Approximate values from a learned model for known or invented materials (not simulated directly).

ML-r²SCAN+rVV10 run on 2L-NiSe3 (remark: this method failed a lab check) finished: energy per unit area required to separate the layers = 0.446 J/m^2
ML-r²SCAN+rVV10 run on 2L-MoNCl3 (remark: this method failed a lab check) finished: energy per unit area required to separate the layers = 0.161 J/m^2
ML-r²SCAN+rVV10 run on 2L-PbAs2Te4 (remark: this method failed a lab check) finished: energy per unit area required to separate the layers = 0.342 J/m^2
ML-r²SCAN+rVV10 run on 2L-CuC6N6H4O2 (remark: this method failed a lab check) finished: energy per unit area required to separate the layers = 0.263 J/m^2
ML-r²SCAN+rVV10 run on 2L-CoBr3 (remark: this method failed a lab check) finished: energy per unit area required to separate the layers = 0.224 J/m^2
ML-r²SCAN+rVV10 run on bilayer MgCl2 (group 166) (remark: this method failed a lab check) finished: energy per unit area required to separate the layers = 0.168 J/m^2
ML-r²SCAN+rVV10 run on 2L-TcSeTe (remark: this method failed a lab check) finished: energy per unit area required to separate the layers = 0.329 J/m^2
ML-r²SCAN+rVV10 run on 2L-Nb3TeI7 (remark: this method failed a lab check) finished: energy per unit area required to separate the layers = 0.259 J/m^2
ML-r²SCAN+rVV10 run on bilayer Ni2BiSe2 (remark: this method failed a lab check) finished: energy per unit area required to separate the layers = 0.483 J/m^2
ML-r²SCAN+rVV10 run on bilayer PbSb2O4 (remark: this method failed a lab check) finished: energy per unit area required to separate the layers = 0.354 J/m^2
ML-r²SCAN+rVV10 run on 2L-RhSiTe3 (remark: this method failed a lab check) finished: energy per unit area required to separate the layers = 0.331 J/m^2
ML-r²SCAN+rVV10 run on 2L-Zn3In2S6 (remark: this method failed a lab check) finished: energy per unit area required to separate the layers = 0.501 J/m^2